Q: What does ML-r²SCAN give for the (100) surface of Cs3CdF5 (space group I4/mcm)?
A: The surface energy per unit area is 0.23 J m-2.

Task: estimate the ML model of a learned potential result for Sc0.38Si0.33Y0.15Al0.14O1.665 glass.
Answer: ρ 3.43 g/cm³

Q: What does ML-r2SCAN with HSE06's shift give for SiCaOxNy glass (Si:Ca = 93:7, O:N = 45:55) (remark: a learned potential made the glass; this method failed a lab check)?
A: The predicted Tauc bandgap Eg is 5.02 eV.

Q: What does an ML model of the study of a defect (r2SCAN, against HSE06's band edges) give for Ag on Cd's site in CdSb2 (space group P43212) (remark: further charges may be stable)?
A: The mid-gap defect formation energy in the most favourable chemical-potential limit is 0.31 eV.

Q: What does ML-HSE06 + spin-orbit coupling give for the In0.4375Al0.5625As–AlAs heterointerface (substrate: InP(001)) (remark: this method failed a lab check)?
A: The CBM of AlAs relative to In0.4375Al0.5625As is 0.01 eV.

Task: estimate the ML-r2SCAN+rVV10 result for Cs2Be2Te3 (space group I4/m).
Answer: rigidity modulus 10.4 GPa

Q: What does ML-r2SCAN+rVV10 give for ScY3Sb2 (space group Immm) (remark: without LO-TO splitting)?
A: The top zone-centre optical mode is 201 cm^-1.

Q: What does ML-r²SCAN give for Au4Pd2Ni2In2K (space group P4/mmm)?
A: The predicted band-gap energy is 0.00 eV.